Estimates, from a fitted model

ML-estimated volume per atom V₀ [Å³]
Ce3Ni11B4 12.3
CsY(WO4)2 14.1
Na2ZrH2OF5 12.5
Sr3WCl2O5 18.4
CuVSi2 12.9
NdHS2 19.3
Al2Cr3O12 13.4
AgH6Ba6O2 22
Eu6BaGe3B6H2O26 11.2
La3In13Co4 22
AlNi7 11.1
AlSO4F 11.0
OI4 36
CuSb2MoO7 13.9
GdBr3O9 15.2
LuCd 24
Mn3Cu0.7Ga0.3N0.86 12.0
Tm2Cu2Si (P4/mbm) 18.4
Mg(ZnN)2 (I4/mcm) 11.0
DyNiB5O10 8.7
EuNiGe2 18.8
TiH5C5F3 11.0
Tb2Be2GeO7 11.1
LiNdS2 21